Estimates, from a fitted model

# ML-estimated C_13 [gigapascals]
SeSn<sub>3</sub>: 30.0
NbGaS<sub>4</sub> (I-4): 21.2
MnPd<sub>2</sub>: 121
Ga0.95Al0.05S: 13.3
Na<sub>2</sub>LaBeF<sub>7</sub>: 39.8
Mn<sub>0.98</sub>Mg<sub>0.01</sub>Ca<sub>0.0006</sub>Ba<sub>0.0094</sub>CO<sub>3</sub>: 75
CrMn(SeO<sub>3</sub>)<sub>2</sub>: 48.2
Ir0.1Cr0.9O2: 164
Mn<sub>1.45</sub>Sn<sub>2.55</sub> (P6<sub>3</sub>/mmc): 24.8
Na<sub>2</sub>SrO<sub>2</sub>: 36.3
potassium gallium disulfide (KGaS<sub>2</sub>): 23.0
Ho<sub>0.4</sub>Lu<sub>0.6</sub>: 25.0
ZnCCl<sub>6</sub>: 6.2
YNi<sub>2</sub>B<sub>2</sub>N: 136
Ga5AlN6: 103
Er<sub>0.85</sub>Tb<sub>0.15</sub>: 24.3